1. Sn$_2$Ra$_3$Ba$_3$Sb$_4$O$_{18}$ (P$\bar{3}$m1): ML-DFT (r2SCAN) energy offset of the second conduction band from the first 1.57 eV
2. SrZn(VO4)2 (C2/m): ML-r2SCAN+U energy offset of the second conduction band from the first 0.83 eV
3. MgH$_2$As$_2$O$_7$ (Cc): ML-DFT (r2SCAN) energy offset of the second conduction band from the first 1.58 eV
4. Mg$_3$CaSrTe$_2$As$_3$P$_3$ (P$\bar{1}$): ML-DFT (r2SCAN) energy offset of the second conduction band from the first 0.45 eV
5. C$_2$H$_5$KBr$_3$O$_3$PS$_2$ (P$\bar{1}$): ML-r2SCAN+rVV10 energy offset of the second conduction band from the first 0.08 eV
6. K3VS4 (Pnma): ML-r2SCAN+rVV10 energy offset of the second conduction band from the first 0.00 eV
7. LaB$_3$N$_4$ (P$\bar{6}$2c): ML-DFT (r2SCAN) energy offset of the second conduction band from the first 0.24 eV
8. C8H18N2NiS2 (Pc): ML-r2SCAN+rVV10 energy offset of the second conduction band from the first 0.04 eV